Values estimated by a neural network for real and hypothetical materials (not calculations)

Crystal & Space group & Method & Predicted E_gap [eV] \\
\hline
Rb3AcV2O8 & P-3m1 & ML-HSE06 & 5.23 \\